Surrogate-model predictions

## Au(110) [Fm3̄m]/Zr₃GeO₈(101) [I4̄2m] junction
ML-r2SCAN+rVV10 results
remark: this method failed a lab check: work of separation
work of separation W_sep: 1 J/m2

## BaAg₅(101̄0) [P6/mmm]/RbTmS₂(101̄4) [R3̄m] junction
ML-r2SCAN+rVV10 results
remark: this method failed a lab check: work of separation
work of separation W_sep: 1 J/m2

## Fm-3m Pt(110) on P42/mnm RuO2(110)
ML-r2SCAN+rVV10 results
work of separation W_sep: 2 J/m2

## Fm-3m Pd(111) on R-3c Ga2O3(0001)
ML-r2SCAN+rVV10 results
remark: this method failed a lab check: work of separation
work of separation W_sep: 1.8 J/m2

## BaGeF₆(011̄2) [R3̄m]/Li₂S(110) [Fm3̄m] junction
ML-r2SCAN+rVV10 results
work of separation W_sep: 0.6 J/m2

## Im-3m Ra(100) on P6222 NbGe2(10-10)
ML-r2SCAN+rVV10 results
work of separation W_sep: 1.9 J/m2

## IrGe₄(101̄1) [P3₁21]/Hf(101̄0) [P6₃/mmc] junction
ML-r2SCAN+rVV10 results
work of separation W_sep: 3.5 J/m2

## I-4 Cu2ZnSnSe4(100) on C2/c BiVO4(010)
ML-r2SCAN+rVV10 results
work of separation W_sep: 0.3 J/m2